Wherever a method is named below, the value is a machine-learned estimate of what it would give, not a calculation or measurement. Some random noise has been added.

ML-estimated r2SCAN segregation energy (final minus initial energy as the dopant leaves the semiconductor interior for the best interface site) for Na at an interstitial site at the interface of Zn on SiGe(001) (remark: an idealized interface): -1.8 eV.
Density functional theory with ML-estimated HSE06 puts the sequential binding energy (energy with which the preformed neutral cluster holds one further neutral interstitial) for an interstitial Ag atom added to a dopant-vacancy complex of composition ZnV in Ge (Fd-3m) at 3.7 eV.
ML-estimated r2SCAN interfacial dopant segregation energy for an extra Co atom between lattice sites at the interface that Si(001) forms with Lu (remark: an idealized interface): -2.4 eV.
Method: ML-estimated r2SCAN; property: work of separation (relaxed separated slabs minus the joined interface, per unit area, with the impurity on its preferred side); structure: the Au(111)/MoC(10-10) (tungsten carbide structure) boundary decorated with O at an areal density of 12.2 nm^-2 (remark: not checked against measurements); value: 0.0 J/m2.
